# Surrogate-model predictions for materials that may not exist (not first-principles results)

With ML-r2SCAN+U, we obtain for SrAgCoF6 [No. 1] a distance to the next valence band of its spin of 0.02 eV.

Calculations on Ga7Al5 [No. 12] with ML-r2SCAN meta-GGA yield a cohesive energy of 3.0 eV/atom.

With ML-r2SCAN meta-GGA, we obtain for Mg29Zn8In2O40 [No. 25] a Young's modulus of 263 GPa.

Calculations on MoPd5Zn4 [P4/mmm] with ML-r2SCAN meta-GGA yield a highest plasma frequency of 5.3 eV.